Machine-learning estimates for materials that may not exist (not calculations).

CsCeS₂O₈ (P3̄) / ML-r2SCAN+U shifted to the HSE06 gap / direct absorption at 589 nm 0.0 per μm
AgK₂RbCl₄ (Cmcm) / ML-r2SCAN+rVV10 shifted to the HSE06 gap / direct absorption at 589 nm 0.0 per μm
Mg₂SN₂O (P2₁/c) / ML-r2SCAN+rVV10 shifted to the HSE06 gap / direct absorption at 589 nm 0.0 per μm
Sc₂Te₃O₉ (P2₁/c) / ML-r2SCAN shifted to the HSE06 gap / direct absorption at 589 nm 0.0 per μm
CeK₂Br₂Cl₄ (C2/m) / ML-r2SCAN shifted to the HSE06 gap with spin–orbit coupling / direct absorption at 589 nm 0.0 per μm
CuTa₂P₆O₂₁ (P2₁/c) / ML-r2SCAN shifted to the HSE06 gap / direct absorption at 589 nm 0.0 per μm
MoTiBa₂O₆ (C2/m) / ML-r2SCAN+U shifted to the HSE06 gap / direct absorption at 589 nm 2.8 per μm
Fe₄P₂H₂₁C₂₀BrO₁₇ (C2/m) / ML-r2SCAN+rVV10 shifted to the HSE06 gap / direct absorption at 589 nm 0.0 per μm
PdRbP (Cmce) / ML-r2SCAN+rVV10 shifted to the HSE06 gap / direct absorption at 589 nm 13.9 per μm
Hf₃Ba₄O₁₀ (I4/mmm) / ML-r2SCAN+rVV10 shifted to the HSE06 gap / direct absorption at 589 nm 0.0 per μm
GaLaBa₂Se₄ (P2/m) / ML-r2SCAN+rVV10 shifted to the HSE06 gap / direct absorption at 589 nm 1.9 per μm
NbTeF₂ (Immm) / ML-r2SCAN+U shifted to the HSE06 gap / direct absorption at 589 nm 7.7 per μm
Si₁₉H₁₆IFO (P1̄) / ML-r2SCAN+rVV10 shifted to the HSE06 gap / direct absorption at 589 nm 0.0 per μm
K3Ca2USe6 (C2/m) / ML-r2SCAN+rVV10 shifted to the HSE06 gap / direct absorption at 589 nm 0.0 per μm
Ba2AuVO6 (Fm-3m) / ML-r2SCAN shifted to the HSE06 gap / direct absorption at 589 nm 18.6 per μm
ZnBaGeO₄ (Cmcm) / ML-r2SCAN shifted to the HSE06 gap / direct absorption at 589 nm 0.0 per μm
Ta₂YLaO₈ (C2/c) / ML-r2SCAN shifted to the HSE06 gap / direct absorption at 589 nm 0.0 per μm
RaBa₂ReO₈ (P2/m) / ML-r2SCAN shifted to the HSE06 gap / direct absorption at 589 nm 0.5 per μm
Ca₂BaTeO₆ (P2₁/c) / ML-r2SCAN shifted to the HSE06 gap / direct absorption at 589 nm 0.0 per μm
Pt₃Na₂Sb₂O₁₂ (P1̄) / ML-r2SCAN+rVV10 shifted to the HSE06 gap / direct absorption at 589 nm 0.0 per μm
Sr₃BaS₈Cl₂₄ (P1̄) / ML-r2SCAN+rVV10 shifted to the HSE06 gap / direct absorption at 589 nm 0.0 per μm
VSrCsF₆ (Imma) / ML-r2SCAN+U shifted to the HSE06 gap / direct absorption at 589 nm 0.0 per μm
CrCdNaF₆ (P3̄1c) / ML-r2SCAN+U shifted to the HSE06 gap / direct absorption at 589 nm 0.0 per μm
RuInNiLaO₆ (Pc) / ML-r2SCAN+U shifted to the HSE06 gap / direct absorption at 589 nm 7.1 per μm